ScYC3 (No. 195) was studied in ML-PBEsol, where its shear modulus of elasticity equals 51 GPa.